| Formula | Symmetry | Functional | Ratio of absorption cross-section to particle volume for a small sphere suspended in water at wavelengths of 700 to 1350 nm [μm²/μm³] |
|---|---|---|---|
| tetragonal ZnIr<sub>2</sub>La | P4mm | ML-r2SCAN | 3.99 |
| Y2Li3Ge3 | Pmmm | ML-r2SCAN | 6.57 |